Estimates, from a fitted model

# ML-estimated electrical resistivity [μΩ cm]; ML-estimated shear modulus G [gigapascals]; ML-estimated formation enthalpy [eV/atom]; ML-estimated Debye θ [kelvin]
Sn0.08Pd0.92: 19.3 45.2 -0.16 256
TiNbZn: 51 58 -0.17 358
BaK: 40.8 2.43 -0.01 94.3
KNiAs: 81 16.6 -0.42 218